These calculated values have been blurred a little, so none is exact.

Here the hole barrier height for an YGa$_2$ contact to AlSb(110) (remark: this method failed its lab check) is given by approximate r2SCAN with HSE06 band edges as 1.13 eV.
For a solid solution of tellurium in palladium at a temperature of 700 K, the segregation energy at the most favorable site expected from approximate r²SCAN is about -0.67 eV.
Turning to N_As or N_P at the In$_{0.5}$Ga$_{0.5}$As/InP(001) interface (1.43×10¹⁴ atoms/cm²), the approximate r²SCAN dopant energy on the P lattice site in the second InP atomic layer from the interface, relative to the primary interface site amounts to -0.02 eV.
For reference, the approximate r2SCAN+rVV10 ideal work of separation (W$_{sep}$) for PrMg$_2$(100) [Fd$\bar{3}$m]/BaCu$_4$S$_3$(021) [Cmcm] (remark: this method failed a lab check: work of separation) is 1.8 J m-2.
For Cu migration by the interstitial mechanism in SnO2 (P42/mnm, rutile, charge +1), the migration energy along [0 0 1] expected from approximate HSE06 is about 0.04 eV.
With the approximate r²SCAN functional, the E(solute at interface) − E(solute in bulk Al$_{0.5}$Ga$_{0.5}$As) for Zn in place of Al or Ga at the interface of Al0.5Ga0.5As on GaAs(001) (1.56×10¹⁴ per cm²) works out to about -0.17 eV.
With exchange and correlation described by approximate r2SCAN+rVV10 with HSE06 band edges, the hole barrier height for the RhTe(10$\bar{1}$0) [P6$_3$/mmc]/PbSe(100) [Fm$\bar{3}$m] interface (remark: this method failed a lab check: a barrier's change between two metals on one substrate) is 0.5 eV.
Approximate r²SCAN puts the metastable ε(-1/-2) − E$_v$ for Hf on Zr's site next to a vacancy of Zr in monoclinic ZrO2 (P21/c) (remark: the host may rearrange around Hf_Zr–v_Zr(-1); Hf_Zr–v_Zr can rearrange into a lower defect) at about 1.25 eV.
Next is a pair made of P incorporated on the Ge sublattice and Ga incorporated on the Si sublattice in zinc-blende SiGe (ordered alloy phase), where approximate HSE06 puts the binding energy for neutral defects (energy cost of separating the pair) at 1.86 eV.
The predicted partition energy E$_{part}$ (in AlAs − in GaAs) for N in place of As at the interface of AlAs on GaAs(001) (1.56×10¹⁴ per cm²), using approximate r²SCAN, is about -1.1 eV.
Entry for vacancy-mediated Zn diffusion on the La sublattice in La$_2$O$_3$ (lanthanum oxide) (P$\bar{3}$m1, hexagonal, q = -4) (remark: The guest and the vacancy have formal charges of one sign, so they may repel, and be kept together only by the definition): approximate r²SCAN maximum E$_{saddle}$ among steps that move the dopant = about 0.47 eV.
For a pair made of a Ga-on-As antisite and B incorporated on the Ga sublattice in zinc-blende gallium arsenide (remark: B_Ga–Ga_As can rearrange into a lower defect), the approximate HSE06 binding energy for neutral defects (energy cost of separating the pair) is about 0.60 eV.
